Properties predicted by machine learning for materials that may not exist (not simulated directly):

Within ML-r2SCAN+rVV10, the RuAl(110)/Li2CO3(001) interface (remark: this method failed a lab check) is found to have a W_sep of 0.4 J/m2.
the CuPd(110)/MgF2(100) interface was studied in ML-r2SCAN+rVV10 (remark: this method failed a lab check), where its W_sep equals 0.4 J/m2.